compound; symmetry; case; method; remark; result
AgZn₃Bi; Cm; -; ML-r2SCAN; -; shear elastic modulus 16.1 GPa
BaSr₃Mn₄O₁₂; P3̄m1; Mn_Sr + Sr_Mn antisite pair, charge: 0; ML-r2SCAN; -; swap energy ΔE_swap for two nearby atoms 5.74 eV
a-La₀.₄₂Zr₀.₃₄Al₀.₂₄O₁.₆₇; -; -; ML-r²SCAN+rVV10; a learned potential made the glass; density 5.40 g/cc
Tl3SbS3; P21/m; -; ML-r²SCAN+rVV10; -; conduction-band effective mass 0.30 m0
CsInH₄; I4₁/amd; -; ML-HSE06; -; estimated E_gap 5.03 eV
BaCaCdSbP; Cmc2₁; -; ML-r²SCAN+rVV10; -; conduction-band effective mass 0.35 m0
amorphous Ta56Al44 oxide; -; -; ML-r²SCAN+rVV10; a learned potential made the glass; Young's modulus (Y) 105 GPa
Y₆GaNi₁₀Ge₇; P1; -; ML-r2SCAN; -; B0 121 GPa